| Crystal | Space group | Method | Threshold energy for direct absorption of 10 per micrometer [eV] |
|---|---|---|---|
| LaInP2Br10 | P42/nmc, tetragonal | ML-r2SCAN+rVV10 shifted to the HSE06 gap | 3.7 |
| Ca3V2In3Au2O12 | C2, monoclinic | ML-r2SCAN shifted to the HSE06 gap | 2.8 |
| Rb3OCl | P63/mmc, hexagonal | ML-r2SCAN+rVV10 shifted to the HSE06 gap | 4.4 |
| K2Cu3S2Br | R-3m, rhombohedral | ML-r2SCAN+rVV10 shifted to the HSE06 gap | 3.5 |
| CaAg2F8 | I422, tetragonal | ML-r2SCAN shifted to the HSE06 gap | 4.4 |
| YSc3Mn2Fe2O12 | C2/m, monoclinic | ML-r2SCAN+U shifted to the HSE06 gap | 3.3 |
| SnOS | C2, monoclinic | ML-r2SCAN+rVV10 shifted to the HSE06 gap | 3.4 |
| SrHf2O5 | C2/m | ML-r2SCAN shifted to the HSE06 gap | 6.5 |
| PtGe2F6 | C2/c, monoclinic | ML-r2SCAN+U+rVV10 shifted to the HSE06 gap | 4.7 |
| K4Na3TlPt4Se8 | I-4m2 | ML-r2SCAN shifted to the HSE06 gap | 2.2 |
| Pu2Re6I15Br5O16 | P-1 | ML-r2SCAN+rVV10 shifted to the HSE06 gap | 1.5 |
| C14H14GeBrN2O2 | Pc, monoclinic | ML-r2SCAN+rVV10 shifted to the HSE06 gap | 3.0 |
| Cs2VS3 | Cmcm, orthorhombic | ML-r2SCAN+rVV10 shifted to the HSE06 gap | 2.3 |
| SrAl2Ga6Te8 | R3m | ML-r2SCAN+rVV10 shifted to the HSE06 gap | 2.3 |
| KYMoS2O11 | P1, triclinic | ML-r2SCAN shifted to the HSE06 gap | 4.6 |
| Cs3Fe(PO4)2 | P21/c, monoclinic | ML-r2SCAN shifted to the HSE06 gap | 4.1 |
| CdGa2SeS3 | P1 | ML-r2SCAN shifted to the HSE06 gap | 3.9 |
| Cs2RuI4Au2 | P-1, triclinic | ML-r2SCAN+U+rVV10 shifted to the HSE06 gap | 2.6 |
| CaCd5Br12 | C2/m | ML-r2SCAN+rVV10 shifted to the HSE06 gap | 5.0 |
| ScIn7Ge8S20 | P1, triclinic | ML-r2SCAN+rVV10 shifted to the HSE06 gap | 2.4 |
| Ba2GeS5 | Cm, monoclinic | ML-r2SCAN+rVV10 shifted to the HSE06 gap | 3.6 |
| C6H10BrO5P | C2221 | ML-r2SCAN+rVV10 shifted to the HSE06 gap | 6.7 |
| CrVO4-type TlPO4 | - | ML-r2SCAN shifted to the HSE06 gap | 4.5 |
| Zn2NbPO6 | P21/c | ML-r2SCAN+U shifted to the HSE06 gap | 3.4 |